Properties predicted by machine learning (not first-principles results):

With ML-r2SCAN with HSE06's shift, we obtain for amorphous Ge47S23Te30 (remark: a learned potential made the glass; this method failed a lab check) a predicted Tauc band gap of 0.5 eV.
With ML-r2SCAN with HSE06's shift, we obtain for Zr$_{0.59}$La$_{0.41}$O$_{1.795}$ glass (remark: a learned potential made the glass; this method failed a lab check) a predicted Tauc band gap of 5.2 eV.
Calculations on amorphous Si19Bi81 with ML-r2SCAN with HSE06's shift (remark: a learned potential made the glass; this method failed a lab check) yield a predicted Tauc band gap of 0.8 eV.
With ML-r2SCAN with HSE06's shift, we obtain for SiZrLaO$_{x}$N$_{y}$ glass (Si:Zr:La = 81:14:5, O:N = 71:29) (remark: a learned potential made the glass; this method failed a lab check) a predicted Tauc band gap of 4.3 eV.
Calculations on Hf$_{0.62}$Si$_{0.23}$Sc$_{0.08}$Ti$_{0.07}$O$_{1.96}$ glass with ML-r2SCAN with HSE06's shift (remark: a learned potential made the glass; this method failed a lab check) yield a predicted Tauc band gap of 4.6 eV.
Calculations on ZrAlSiHfO$_{x}$N$_{y}$ glass (Zr:Al:Si:Hf = 41:37:19:3, O:N = 89:11) with ML-r2SCAN with HSE06's shift (remark: a learned potential made the glass; this method failed a lab check) yield a predicted Tauc band gap of 4.5 eV.
Calculations on Ga$_{0.12}$As$_{0.26}$Se$_{0.62}$ glass with ML-r2SCAN with HSE06's shift (remark: a learned potential made the glass; this method failed a lab check) yield a predicted Tauc band gap of 1.5 eV.
Calculations on Si$_{0.51}$La$_{0.37}$Zr$_{0.12}$O$_{1.815}$ glass with ML-r2SCAN with HSE06's shift (remark: a learned potential made the glass; this method failed a lab check) yield a predicted Tauc band gap of 6.0 eV.
Calculations on Ge$_{0.42}$Sb$_{0.2}$Te$_{0.05}$Se$_{0.33}$ glass with ML-r2SCAN with HSE06's shift (remark: a learned potential made the glass; this method failed a lab check) yield a predicted Tauc band gap of 0.5 eV.
Calculations on Y$_{0.5}$Ga$_{0.38}$Sn$_{0.12}$O$_{1.56}$ glass with ML-r2SCAN with HSE06's shift (remark: a learned potential made the glass; this method failed a lab check) yield a predicted Tauc band gap of 4.1 eV.
With ML-r2SCAN with HSE06's shift, we obtain for As$_{0.1}$Te$_{0.35}$Se$_{0.55}$ glass (remark: a learned potential made the glass; this method failed a lab check) a predicted Tauc band gap of 0.9 eV.
With ML-r2SCAN with HSE06's shift, we obtain for SiZrAlYO$_{x}$N$_{y}$ glass (Si:Zr:Al:Y = 61:18:15:6, O:N = 81:19) (remark: a learned potential made the glass; this method failed a lab check) a predicted Tauc band gap of 4.5 eV.
With ML-r2SCAN with HSE06's shift, we obtain for amorphous Al68Ba18Zr14 oxynitride with 13% N (remark: a learned potential made the glass; this method failed a lab check) a predicted Tauc band gap of 4.6 eV.
Calculations on SiLaO$_{x}$N$_{y}$ glass (Si:La = 89:11, O:N = 62:38) with ML-r2SCAN with HSE06's shift (remark: a learned potential made the glass; this method failed a lab check) yield a predicted Tauc band gap of 5.2 eV.
With ML-r2SCAN with HSE06's shift, we obtain for amorphous Si69Mg31 oxynitride with 45% N (remark: a learned potential made the glass; this method failed a lab check) a predicted Tauc band gap of 5.1 eV.
With ML-r2SCAN with HSE06's shift, we obtain for amorphous Zr47Hf33Ga20 oxynitride with 41% N (remark: a learned potential made the glass; this method failed a lab check) a predicted Tauc band gap of 3.3 eV.
With ML-r2SCAN with HSE06's shift, we obtain for HfSiLaO$_{x}$N$_{y}$ glass (Hf:Si:La = 77:15:8, O:N = 50:50) (remark: a learned potential made the glass; this method failed a lab check) a predicted Tauc band gap of 3.4 eV.
Calculations on ZrAlO$_{x}$N$_{y}$ glass (Zr:Al = 71:29, O:N = 68:32) with ML-r2SCAN with HSE06's shift (remark: a learned potential made the glass; this method failed a lab check) yield a predicted Tauc band gap of 3.5 eV.
With ML-r2SCAN with HSE06's shift, we obtain for amorphous As32Sb7Te31S30 (remark: a learned potential made the glass; this method failed a lab check) a predicted Tauc band gap of 1.0 eV.
Calculations on Al$_{0.48}$Ti$_{0.47}$Hf$_{0.05}$O$_{1.76}$ glass with ML-r2SCAN with HSE06's shift (remark: a learned potential made the glass; this method failed a lab check) yield a predicted Tauc band gap of 4.2 eV.
With ML-r2SCAN with HSE06's shift, we obtain for La$_{0.67}$Si$_{0.33}$O$_{1.665}$ glass (remark: a learned potential made the glass; this method failed a lab check) a predicted Tauc band gap of 5.7 eV.
With ML-r2SCAN with HSE06's shift, we obtain for Ge$_{0.42}$Ti$_{0.22}$Si$_{0.19}$Te$_{0.17}$O$_{2}$ glass (remark: a learned potential made the glass; this method failed a lab check) a predicted Tauc band gap of 4.3 eV.
Calculations on Ti$_{0.2}$Te$_{0.47}$Se$_{0.33}$ glass with ML-r2SCAN with HSE06's shift (remark: a learned potential made the glass; this method failed a lab check) yield a predicted Tauc band gap of 0.9 eV.
Calculations on amorphous B63Si22Nb9P6 oxide with ML-r2SCAN with HSE06's shift (remark: a learned potential made the glass; this method failed a lab check) yield a predicted Tauc band gap of 5.1 eV.